Compound & Functional & Remark & Effective work function [eV] \\
\hline
hafnium oxide/HfSr interface, with 7 O/nm² at the interface & ML-DFT-r2SCAN & a learned potential made the glass; this method failed a lab check & 3.3 \\
alumina/crystalline manganese interface, with 2 O/nm² at the interface & ML-DFT-r2SCAN & a learned potential made the glass; this method failed a lab check & 4.5 \\